Estimates only: a machine-learned model predicted what each named method would give, and no value below is a calculation or measurement. Some random noise has been added.

ML-estimated r²SCAN+rVV10 puts the relaxed work of adhesion for the interface between Ni(111) and polar orthorhombic hafnia-type ZrO₂(100) containing an amount of C equivalent to 1/4 ML (remark: this method failed a lab check: a work of adhesion's change between two substrates) at 1.1 J m-2.
The relaxed separation work obtained with ML-estimated r²SCAN+rVV10 for the Ag(111)/α-cristobalite-type SiO₂(111) boundary decorated with Ti at a coverage of 1.00 ML (remark: this method failed a lab check: a work of adhesion's change between two substrates) is 2.7 J m-2.
With the ML-estimated r2SCAN meta-GGA functional, the work of separation (relaxed, with the impurity staying on whichever surface gives the lower energy) for the Zn(0001)/AlF₃(112̄0) interface after the addition of 4.3 P atoms per square nanometre (remark: not checked against measurements) works out to about 0.4 J m-2.
For a film of Ni(111) on AlF₃(112̄0) with Mn at an areal density of 2.9 nm^-2 at the interface (remark: not checked against measurements), the ML-estimated r2SCAN meta-GGA relaxed separation work is about 0.7 J m-2.
ML-estimated r2SCAN meta-GGA predicts the work of separation (relaxed separated slabs minus the joined interface, per unit area, with the impurity on its preferred side) for Ru(0001) bonded to YF₃(001) with Cl at 1/2 monolayer coverage in between (remark: not checked against measurements) to be 0.2 J m-2.
Going by ML-estimated r2SCAN meta-GGA, the relaxed film-substrate work of separation for a film of TiN(001) on Mo-terminated Mo₃Si(110) with 2.0 atoms of H per square nanometre at the interface (remark: not checked against measurements) should be about 1.8 J m-2.
The relaxed separation work for Sb(0001) deposited over an amount of F equivalent to 1.00 ML on ZnO(101̄0) (remark: not checked against measurements), according to ML-estimated r2SCAN meta-GGA, is about 0.8 J m-2.
What does ML-estimated r2SCAN meta-GGA give for the relaxed work of adhesion of the Sb(0001)/β-gallia-type Al₂O₃(100) boundary decorated with B at a dose of 1.1e15 cm^-2 (remark: not checked against measurements)? 0.0 J m-2.
In the case of a film of NiAl(110) on MoSi₂(001) with N at 0.60 monolayer coverage at the interface (remark: not checked against measurements), the impurity-modified work of separation from ML-estimated r2SCAN meta-GGA is 1.9 J m-2.
The table lists the ML-estimated r²SCAN+rVV10 interfacial work of separation for an interface holding Cl at an areal density of 6.8 nm^-2 between Al(111) and MgB-terminated MgB₂(101̄4) (remark: this method has passed no lab check, and failed one on pairs that react) as 0.5 J m-2.
The predicted impurity-modified work of separation for the CuPd(110)-on-MgF₂(101) interface carrying 10.8 Mn atoms per square nanometre (remark: not checked against measurements), using ML-estimated r2SCAN meta-GGA, is 1.0 J m-2.
Property: work of separation after relaxation; system: NiAl(110) on YOF(0001) with F at a coverage of 1/3 ML between them (remark: not checked against measurements); ML-estimated r2SCAN meta-GGA value: about 0.7 J m-2.
The ML-estimated r²SCAN+rVV10 value of the work of separation for the Y(0001)/MgO(001) junction incorporating O at a coverage of 1.25 ML (remark: this method failed a lab check: a work of adhesion's change between two substrates) is about 0.95 J m-2.
The ML-estimated r²SCAN+rVV10 result for the work of adhesion (energy per area to part the interface into relaxed surfaces, leaving the impurity where the energy is lower) of an interface holding a sheet density of 3.5e14 H atoms per cm² between Pd(001) and polar orthorhombic hafnia-type HfO₂(210) (remark: this method failed a lab check: a work of adhesion's change between two substrates) is 1.1 J m-2.
In the ML-estimated r²SCAN+rVV10 description of the Ni(111)/AlF₃(112̄0) boundary decorated with S impurities at 1.2e15 cm⁻² (remark: this method failed a lab check: a work of adhesion's change between two substrates), the impurity-modified work of separation is 0.4 J m-2.
For V(110) on LaAlO₃(112̄0) with an amount of C equivalent to 1/4 ML where the two meet (remark: not checked against measurements), the ML-estimated r2SCAN meta-GGA relaxed separation energy per unit area is 2.0 J m-2.
What does ML-estimated r2SCAN meta-GGA give for the work of separation (relaxed, with the impurity staying on whichever surface gives the lower energy) of a layer of Ba(110) on a substrate of MgSiN₂(100) with O at a dose of 1.0e15 cm^-2 sandwiched between them (remark: not checked against measurements)? 0.25 J m-2.
For a system consisting of the In(101)/β-gallia-type Al₂O₃(100) boundary decorated with 7.7e14 O atoms per square centimetre (remark: this method failed a lab check: a work of adhesion's change between two substrates), the ML-estimated r²SCAN+rVV10 interfacial work of separation is 0.5 J m-2.
